A fitted model's guesses for possibly hypothetical materials:

La18HfAl10Ag2Ru5 (Cmmm) by ML-r²SCAN => modulus of rigidity (G) 26.3 GPa
Fm-3m LaSe(100) on P-3m1 BaMg2P2(10-11) by ML-r²SCAN+rVV10 with HSE06 band edges (remark: this method failed a lab check) => n-SBH 0.03 eV
AlInSi2Ag2Se8 (I-4) by ML-r²SCAN and r²SCAN+rVV10 => static dielectric constant 9.0
film of trigonal HfSe$_2$(0001) on monoclinic BiSe$_2$(10$\bar{1}$) by ML-r²SCAN+rVV10 with HSE06 band edges => VBM of the film relative to the substrate -0.34 eV
Zn15Sn14O32 (R32) by ML-r²SCAN+U => predicted band gap E$_g$ 1.83 eV
PtCo/HfO$_2$ gate stack by ML-r²SCAN (remark: a learned potential made the glass; this method failed a lab check) => effective workfunction Φ$_{eff}$ 4.80 eV
CsK$_2$As (110) surface (Fm$\bar{3}$m), from the bulk band edges by ML-HSE06 => VBM depth below vacuum 2.35 eV
Hf$_2$Zr$_2$SbPS$_4$ (P$\bar{1}$) by ML-r²SCAN+rVV10 => modulus of rigidity (G) 48.4 GPa
amorphous Si66Ta34 oxide by ML-r²SCAN (remark: a learned potential made the glass) => formation energy per atom (ΔE$_f$) -2.92 eV per atom
K$_3$TaI$_2$F$_6$ (C2/c) by ML-r²SCAN => formation enthalpy -2.89 eV per atom
SrMnPtO$_6$ (11$\bar{2}$0) surface (P312) by ML-r²SCAN => surface formation energy 0.98 J/m2
Ca$_3$AlAs$_3$ (Cmce) by ML-r²SCAN+rVV10 => effective mass of holes 0.83 m₀
TiIrMn4 (F-43m), (111) surface by ML-r²SCAN => r²SCAN ΔE$_{ads}$(N) -1.92 eV
ScP/GaSb(001) metal-semiconductor junction by ML-r²SCAN => interfacial energy 0.86 J/m2
Be$_2$TeBr$_8$ (P$\bar{1}$) by ML-HSE06 => predicted band gap E$_g$ 3.20 eV
Rb6Ba2CaCl12 (R-3) by ML-r²SCAN => bulk modulus 16.8 GPa
MnNi$_{15}$Ge$_4$ (111) surface (P4/mmm) by ML-r²SCAN => surface formation energy 2.06 J/m2
Ni(111) on LaGaO3(010) (orthorhombic perovskite structure) by ML-r²SCAN+rVV10 with HSE06 band edges => n-SBH 2.88 eV
Zn(0001) on top of fluorite-type CdF$_2$(111) by ML-r²SCAN+rVV10 with HSE06 band edges => n-SBH 0.28 eV
FeNF6 (R-3) by ML-r²SCAN+rVV10 => bulk modulus 23.4 GPa
PbSnO3/Ca0.5Pb0.5SnO3 on SrZrO3(001) by an ML model of a dielectric-dependent hybrid + SOC (remark: this method failed a lab check) => CBM of the second layer relative to the first layer 0.24 eV
Cu$_3$PSe$_2$S$_2$ (Pmn2$_1$), Mg atom occupying a Cu lattice site (MgCu) by an ML model of the study of a defect (r²SCAN, against HSE06's band edges) (remark: further charges may be stable) => E$_f$(defect) at E$_F$ = (E$_V$ + E$_C$)/2 for the most favorable chemical potentials 1.20 eV
Cu(111) on top of zabuyelite-type Li$_2$CO$_3$(001) by ML-r²SCAN+rVV10 (remark: this method failed a lab check) => work of interfacial separation per unit area 0.41 J/m2
YCu$_2$/CdZnTe$_2$(110) metal-semiconductor junction by ML-r²SCAN with HSE06 band edges (remark: this method failed a lab check) => n-SBH 0.27 eV